The accepted ML-estimated fusion temperature of Ru3Pb2S2 is 1301 kelvins. At room temperature, LiSeF5 has an ML-estimated melting point T_m of 433 kelvins.